{"compound": "interface of Ba0.5Pb0.5Hf0.75Ti0.25O3 with KTaO3, coherently strained to (001)-oriented Ba0.5Sr0.5Hf0.25Sn0.75O3", "method": "an ML model of a dielectric-dependent hybrid + SOC", "remark": "this method failed a lab check", "hole barrier from the first layer into the second [eV]": 0.46}
{"compound": "LaAlO3/BaZr0.5Sn0.5O3 on NdGaO3(001)", "method": "an ML model of a dielectric-dependent hybrid + SOC", "remark": "this method failed a lab check", "hole barrier from the first layer into the second [eV]": 0.46}
{"compound": "interface of Ca0.5Pb0.5HfO3 with AgSbO3, coherently strained to (001)-oriented SrTiO3", "method": "an ML model of a dielectric-dependent hybrid + SOC", "remark": "this method failed a lab check", "hole barrier from the first layer into the second [eV]": 0.48}
{"compound": "interface of β-Al0.5In0.25Ga1.25O3 with β-AlIn0.25Ga0.75O3, coherently strained to (010)-oriented β-Al0.5Ga1.5O3", "method": "an ML model of a dielectric-dependent hybrid + SOC", "remark": "this method failed a lab check", "hole barrier from the first layer into the second [eV]": 0.19}
{"compound": "β-In0.5Ga1.5O3/β-Al0.75Ga1.25O3 on β-Al1.5In0.5O3(001)", "method": "an ML model of a dielectric-dependent hybrid + SOC", "remark": "this method failed a lab check", "hole barrier from the first layer into the second [eV]": 0.16}
{"compound": "interface of Sr0.5Pb0.5HfO3 with Ba0.5Sr0.5Sn0.75Ge0.25O3, coherently strained to (001)-oriented LaInO3", "method": "an ML model of a dielectric-dependent hybrid + SOC", "remark": "this method failed a lab check", "hole barrier from the first layer into the second [eV]": 1.07}
{"compound": "interface of BaHf0.5Ge0.5O3 with LaAl0.25Sc0.75O3, coherently strained to (001)-oriented LaAl0.25Sc0.75O3", "method": "an ML model of a dielectric-dependent hybrid + SOC", "remark": "this method failed a lab check", "hole barrier from the first layer into the second [eV]": -0.38}
{"compound": "β-In0.25Ga1.75O3/β-Al0.75Ga1.25O3 on β-In0.25Ga1.75O3(010)", "method": "an ML model of a dielectric-dependent hybrid + SOC", "remark": "this method failed a lab check", "hole barrier from the first layer into the second [eV]": -0.08}
{"compound": "β-Al0.25Ga1.75O3/β-Ga2O3 on β-Al1.25Ga0.75O3(−201)", "method": "an ML model of a dielectric-dependent hybrid + SOC", "remark": "this method failed a lab check", "hole barrier from the first layer into the second [eV]": -0.03}
{"compound": "SrHfO3/SrHf0.5Ti0.5O3 on PbTiO3(001)", "method": "an ML model of a dielectric-dependent hybrid + SOC", "remark": "this method failed a lab check", "hole barrier from the first layer into the second [eV]": -0.19}
{"compound": "β-Al0.25In0.25Ga1.5O3/β-Al1.5Ga0.5O3 on β-Ga2O3(010)", "method": "an ML model of a dielectric-dependent hybrid + SOC", "remark": "this method failed a lab check", "hole barrier from the first layer into the second [eV]": 0.14}
{"compound": "interface of LaAl0.5Sc0.5O3 with BaTiO3, coherently strained to (001)-oriented LaGaO3", "method": "an ML model of a dielectric-dependent hybrid + SOC", "remark": "this method failed a lab check", "hole barrier from the first layer into the second [eV]": -0.31}
{"compound": "β-Al1.5Ga0.5O3/β-Al0.75In0.25GaO3 on β-Al0.5Ga1.5O3(−201)", "method": "an ML model of a dielectric-dependent hybrid + SOC", "remark": "this method failed a lab check", "hole barrier from the first layer into the second [eV]": -0.47}
{"compound": "interface of β-Al0.25Ga1.75O3 with β-Ga2O3, coherently strained to (001)-oriented β-Al1.5Ga0.5O3", "method": "an ML model of a dielectric-dependent hybrid + SOC", "remark": "this method failed a lab check", "hole barrier from the first layer into the second [eV]": -0.01}
{"compound": "SrHf0.75Sn0.25O3/BaZr0.75Sn0.25O3 on AgTaO3(001)", "method": "an ML model of a dielectric-dependent hybrid + SOC", "remark": "this method failed a lab check", "hole barrier from the first layer into the second [eV]": -0.08}
{"compound": "interface of LaInO3 with KNbO3, coherently strained to (001)-oriented PrScO3", "method": "an ML model of a dielectric-dependent hybrid + SOC", "remark": "this method failed a lab check", "hole barrier from the first layer into the second [eV]": -0.01}
{"compound": "β-LuGaO3/β-In0.25Ga1.75O3 on β-In0.25Ga1.75O3(−201)", "method": "an ML model of a dielectric-dependent hybrid + SOC", "remark": "this method failed a lab check", "hole barrier from the first layer into the second [eV]": 0.15}
{"compound": "interface of Sr0.5Ca0.5TiO3 with Y0.5Bi0.5ScO3, coherently strained to (001)-oriented NdGaO3", "method": "an ML model of a dielectric-dependent hybrid + SOC", "remark": "this method failed a lab check", "hole barrier from the first layer into the second [eV]": -1.02}
{"compound": "interface of K0.5Na0.5TaO3 with NaNbO3, coherently strained to (001)-oriented BaTiO3", "method": "an ML model of a dielectric-dependent hybrid + SOC", "remark": "this method failed a lab check", "hole barrier from the first layer into the second [eV]": -0.19}
{"compound": "interface of PbZrO3 with Ba0.5Ca0.5HfO3, coherently strained to (001)-oriented YScO3", "method": "an ML model of a dielectric-dependent hybrid + SOC", "remark": "this method failed a lab check", "hole barrier from the first layer into the second [eV]": 1.29}
{"compound": "KTa0.25Nb0.75O3/La0.5Y0.5ScO3 on KTaO3(001)", "method": "an ML model of a dielectric-dependent hybrid + SOC", "remark": "this method failed a lab check", "hole barrier from the first layer into the second [eV]": 0.09}
{"compound": "interface of SrZr0.5Ti0.5O3 with Sr0.5Ca0.5Hf0.75Sn0.25O3, coherently strained to (001)-oriented BaSnO3", "method": "an ML model of a dielectric-dependent hybrid + SOC", "remark": "this method failed a lab check", "hole barrier from the first layer into the second [eV]": 0.46}
{"compound": "interface of Ba0.5Pb0.5Hf0.25Sn0.75O3 with CaZr0.25Sn0.75O3, coherently strained to (001)-oriented Ba0.5Ca0.5TiO3", "method": "an ML model of a dielectric-dependent hybrid + SOC", "remark": "this method failed a lab check", "hole barrier from the first layer into the second [eV]": 0.91}
{"compound": "interface of KTaO3 with La0.5Bi0.5GaO3, coherently strained to (001)-oriented BiSc0.5In0.5O3", "method": "an ML model of a dielectric-dependent hybrid + SOC", "remark": "this method failed a lab check", "hole barrier from the first layer into the second [eV]": -0.50}